Estimates, from a fitted model

For each compound: ML-estimated lattice constant a [Å]; ML-estimated bulk modulus [GPa]; ML-estimated ΔH_f [eV atom⁻¹]; ML-estimated θ_D [K]
cubic In₆Co₂₃ (Fm3̄m): 5.367 150 0.02 324
tetragonal EuNaSF (P4/nmm): 4.170 48 -2.75 296
tetragonal RbAgZnSe₂ (I4/mmm): 4.991 27 -0.84 173
rhombohedral LuSi₂Al₄Au (R3̄m): 4.078 100 -0.46 367
rhombohedral ScMg₂TaO₆ (R3): 5.279 170 -3.35 573
Ir0.4Cu0.6O2 (P42/mnm): 4.797 150 -0.65 400
cubic Fe₂.₉₇Ni₀.₀₃Br (P4̄3m): 5.931 62 -0.17 252
hexagonal Ir₀.₉Re₀.₁ (P6₃/mmc): 5.815 350 -0.07 410